Estimates for ideal, clean interfaces

According to estimated r²SCAN+rVV10, Pm-3m SrHg(100) on C2/c ZrMo2O8(001) (remark: this method failed a lab check: work of separation) has a work of separation of 2.5 J/m².

At the estimated r²SCAN+rVV10 level, the hexagonal Nb2AlC(10-10)/rhombohedral Ni3C(10-14) interface shows a work of separation of 2.9 J/m².

According to estimated r²SCAN+rVV10, the cubic Ag(100)/cubic RuAl(111) interface has a work of separation of 2.7 J/m².

At the estimated r²SCAN+rVV10 level, the Mo(110)/Si-ended W5Si3-type W5Si3(110) interface (remark: this method has passed no lab check, and failed one on pairs that react) shows a work of separation of 4 J/m².

According to estimated r²SCAN+rVV10, R-3m CuCrO2(1-102) on F-43m AlSb(100) has a work of separation of 1.3 J/m².

At the estimated r²SCAN+rVV10 level, the cubic Co2MnSn(111)/orthorhombic ThS2(001) interface (remark: this method failed a lab check: work of separation) shows a work of separation of 2.5 J/m².

At the estimated r²SCAN+rVV10 level, Pnnm CuSe2(101) on I-42m Cu2CdSiTe4(001) (remark: this method failed a lab check: work of separation) shows a work of separation of 0.5 J/m².

At the estimated r²SCAN+rVV10 level, Pca21 CoAsS(010) on P4/nmm SrTiN2(001) shows a work of separation of 0.9 J/m².

At the estimated r²SCAN+rVV10 level, the hexagonal MoP(0001)/orthorhombic CdP2(100) interface (remark: this method failed a lab check: work of separation) shows a work of separation of 2.6 J/m².

According to estimated r²SCAN+rVV10, the tetragonal BiOI(001)/orthorhombic BaZnF4(110) interface has a work of separation of 0.2 J/m².

According to estimated r²SCAN+rVV10, the cubic Rh(110)/tetragonal KAgO(101) interface (remark: this method failed a lab check: work of separation) has a work of separation of 1.4 J/m².

According to estimated r²SCAN+rVV10, P4/mmm TiAl(110) on Cmc21 SrBi2Ta2O9(100) (remark: this method failed a lab check: work of separation) has a work of separation of 3.4 J/m².

According to estimated r²SCAN+rVV10, P21/c MoO2(10-1) on Im-3m Cs(110) has a work of separation of 1.4 J/m².

According to estimated r²SCAN+rVV10, the RuAl(110)/TiSi2(111) (C49 type) interface (remark: this method has passed no lab check, and failed one on pairs that react) has a work of separation of 3.8 J/m².

At the estimated r²SCAN+rVV10 level, the cubic HoMg(100)/orthorhombic Ta3N5(110) interface (remark: this method failed a lab check: work of separation) shows a work of separation of 3.1 J/m².

According to estimated r²SCAN+rVV10, R-3m TlErS2(0001) on Fmmm Rb2P3(111) has a work of separation of 0.4 J/m².

At the estimated r²SCAN+rVV10 level, the cubic ZrRh3(111)/cubic Pd(110) interface shows a work of separation of 3.9 J/m².

According to estimated r²SCAN+rVV10, the cubic HoMg(100)/cubic YH2(111) interface has a work of separation of 1.5 J/m².

At the estimated r²SCAN+rVV10 level, Sc(0001) on Mo-ended SrMoO3(001) (cubic perovskite structure) (remark: this method has passed no lab check, and failed one on pairs that react) shows a work of separation of 3.4 J/m².

At the estimated r²SCAN+rVV10 level, the hexagonal Ti3SiC2(0001)/hexagonal NbB2(0001) interface shows a work of separation of 7.3 J/m².

According to estimated r²SCAN+rVV10, the cubic HoMg(110)/cubic Sr3BiN(110) interface (remark: this method failed a lab check: work of separation) has a work of separation of 1 J/m².

At the estimated r²SCAN+rVV10 level, the tetragonal Mo2N(101)/hexagonal LaGa2(10-12) interface shows a work of separation of 3.7 J/m².

According to estimated r²SCAN+rVV10, the cubic K2O(111)/orthorhombic BaZnF4(110) interface has a work of separation of 0.6 J/m².

According to estimated r²SCAN+rVV10, P63/mmc Ho(10-11) on P213 RhSi(110) has a work of separation of 3.6 J/m².